Machine-learning estimates, not calculations

c-BN(100)/Cs2S3(010) / ML-r2SCAN+rVV10 / separation work 0.9 J m-2
TiRe(100)/Ta2Si(211) / ML-r2SCAN+rVV10 / separation work 5.6 J m-2
Ta2Si(112)/Al(100) / ML-r2SCAN+rVV10 / separation work 3.3 J m-2
ZrGe2(001)/Hf5Te4(110) / ML-r2SCAN+rVV10 / separation work 1.8 J m-2
IrGe(001)/ScPt3(100) / ML-r2SCAN+rVV10 / separation work 3.3 J m-2
CuInSe2(101)/Li2O(111) / ML-r2SCAN+rVV10 / separation work 0.3 J m-2
IrSi(011)/Zr3AlN(001) / ML-r2SCAN+rVV10 / separation work 3.7 J m-2
Ni(111)/ZnSnSb2(110) / ML-r2SCAN+rVV10 (remark: this method failed a lab check: work of separation) / separation work 2.1 J m-2